{"compound": "MoMnCo6", "space_group": "Pmm2", "method": "ML-DFT-r2SCAN", "interband imaginary permittivity ε″ at 3 eV": 24.1}